# Predictions of a model fitted to DFT (not first-principles results)

crystal	space group	case	functional	remark	result
WFe metallic glass (atomic ratio W:Fe = 61:39)	-	-	ML-r2SCAN	a learned potential made the glass	per-atom formation energy 0.4 eV per atom
a-B–La–Ge–O (21.4 at.% B, 12.5 at.% La, 5.1 at.% Ge and 61 at.% O)	-	-	ML-r²SCAN+rVV10	a learned potential made the glass	volumetric mass density 4.2 g/cc
ZnCS2	P42/mmc	-	ML-r²SCAN, quasi-harmonic to first order	-	r²SCAN orientation-averaged coefficient of linear thermal expansion at 300 K 8 ×10⁻⁶ K⁻¹
orthorhombic NH₄LiSeO₄	No. 33	-	ML-r2SCAN	-	predicted band gap 4.9 eV
CoAl(110) on TaN-ended TaN(10−11) (tungsten carbide structure)	-	-	ML-r²SCAN+rVV10	this method failed a lab check	work of interfacial separation per unit area 3.3 J/m²
tetragonal CuCaOF	No. 129	-	ML-DD-r²SCANH with spin-orbit coupling	-	predicted band gap 3.6 eV
a-GeAsTeSe (atomic ratio Ge:As:Te:Se = 18:32:21:29)	-	-	ML-HSE06	a learned potential made the glass	predicted band gap excluding tail states 1.7 eV
triclinic BaAuHF₆	No. 2	-	ML-r2SCAN	-	mh* 9 m_0
MgCdF4	C2/c	(110) surface, from the bulk band edges	ML-HSE06	-	E_vac − E_VBM 9.3 eV
interface of GaSb with CdSe, pseudomorphic on GaAs(001)	-	-	ML-HSE06 + SOC	this method failed a lab check	Ec(CdSe) - Ec(GaSb) -0.7 eV
a-In–Ta–W–O (22.9 at.% In, 9 at.% Ta, 2.8 at.% W and 65.3 at.% O)	-	-	ML-r²SCAN with HSE06's shift	a learned potential made the glass; this method failed a lab check	predicted optical band gap Eg from the Tauc plot 3.6 eV
monoclinic silver(II) oxide	No. 15	-	ML-GW (G0W0 from HSE06)	-	predicted band gap 0.8 eV
cubic Au (111) on top of SiWO₄ (100) (Pnna), coincidence cell 2	-	-	ML-r²SCAN+rVV10 with HSE06 band edges	this method failed a lab check	n-type Schottky barrier 0.8 eV
Y (101̄0)–SnO monolayer interface	-	-	ML-r²SCAN+rVV10	-	energy per unit area to separate the interface into unrelaxed slabs 1.7 J/m²
NaSi6N4	Cc	(010) surface	ML-r2SCAN	-	E_vac − E_VBM 4.5 eV
a-Zr–Ca–O–N (32.1 at.% Zr, 5.7 at.% Ca, 47.3 at.% O and 14.9 at.% N)	-	-	ML-r²SCAN+rVV10	a learned potential made the glass	per-atom formation energy -3.1 eV per atom
interface of In₀.₃₇₅Ga₀.₆₂₅As₀.₈₁₂₅Sb₀.₁₈₇₅ with InP, pseudomorphic on InP(001)	-	-	ML-HSE06 + SOC	this method failed a lab check	Ec(InP) - Ec(In₀.₃₇₅Ga₀.₆₂₅As₀.₈₁₂₅Sb₀.₁₈₇₅) 0.2 eV
monoclinic YBi₇S₁₂ (yttrium bismuth sulfide)	No. 11	-	ML-HSE06	-	predicted band gap 1.8 eV
monoclinic Ni₂Fe₂SrBaF₁₄	No. 9	-	ML-r²SCAN+U	-	predicted band gap 3.1 eV
Ir3La on amorphous HfO2	-	-	ML-r2SCAN	a learned potential made the glass	work per unit area to separate the interface without relaxation 2.7 J/m²
rhombohedral Zr₃Zn₄Cu₄Rh intermetallic	No. 160	(101̄1) slab	ML-r2SCAN	-	S adsorption energy (r2SCAN) -2.9 eV
interface of β-Al₀.₅In₀.₂₅Ga₁.₂₅O₃ with β-(AlₓGa₁₋ₓ)₂O₃ (x = 0.625), pseudomorphic on β-Al₁.₂₅Ga₀.₇₅O₃(2̄01)	-	-	an ML model of a dielectric-dependent hybrid + SOC	this method failed a lab check	Ev(β-Al₀.₅In₀.₂₅Ga₁.₂₅O₃) - Ev(β-Al₁.₂₅Ga₀.₇₅O₃) 0.5 eV
Sb (0001)–SnS₂ monolayer interface	-	-	ML-r²SCAN+rVV10	-	energy per unit area to separate the interface into unrelaxed slabs 0.3 J/m²
monoclinic Al₄SiO₈	No. 4	Pt atom occupying an Al lattice site	ML-r²SCAN with HSE06 band edges	further charges may be stable	(+/0) thermodynamic transition level above the valence band edge 2.3 eV
tetragonal Y₃PtAu₂ intermetallic	No. 123	(1 0 1) slab	ML-r2SCAN	-	WF 3.2 eV
a-Zr–Sn–Zn–O (23 at.% Zr, 7.3 at.% Sn, 4.5 at.% Zn and 65.2 at.% O)	-	-	ML-r²SCAN+rVV10	a learned potential made the glass	elastic modulus 132 GPa
a-Si–Li–Zr–O (27.8 at.% Si, 6.6 at.% Li, 2.2 at.% Zr and 63.4 at.% O)	-	-	ML-r²SCAN+rVV10	a learned potential made the glass	volumetric mass density 2.4 g/cc
selenium in silver at 450 K	-	-	ML-r2SCAN	-	free energy of solute segregation to grain boundaries -0.3 eV
a-InGaTeSe (atomic ratio In:Ga:Te:Se = 34:9:43:14)	-	-	ML-r²SCAN+rVV10	a learned potential made the glass	per-atom formation energy -0.4 eV per atom
orthorhombic Fe₃Te₃Pt₂	No. 33	(0 0 1) slab	ML-RPBE	-	RPBE adsorption energy of H 0.0 eV
Sc2ZrP	Cmcm	-	ML-r2SCAN	-	plasma frequency ωp 2.4 eV
monoclinic CoLiP₂O₇	No. 15	-	ML-r²SCAN+U	-	effective mass of electrons 14 m_0